Predictions of a model fitted to DFT (not first-principles results):

ML-r2SCAN predicts that tetragonal MnNb8CoIr3Au3 (No. 123) has a second-order elastic constant C11 of 325 GPa.
ML-r2SCAN+rVV10 predicts that Cs3Sn2UTe6 (P21/c) has a formation enthalpy with spin-orbit coupling of -0.91 eV/atom.